ML estimates for real and hypothetical materials.

ML-r2SCAN+U run on tetragonal Pb2CoSi2O7 (space group P-421m), (100) slab finished: surface energy = 0.89 J/m²